# Surrogate-model predictions for materials that may not exist

When Mg<sub>13</sub>Al<sub>2</sub>O<sub>16</sub> (space group R-3m) is calculated with ML-DFT-r2SCAN, the ε(0) is 9.2.
When amorphous HfO<sub>2</sub> with a crystalline NbAlN<sub>2</sub> overlayer, with 2 O/nm² at the interface is calculated with ML-DFT-r2SCAN (remark: a learned potential made the glass; this method failed a lab check), the EWF is 3.79 eV.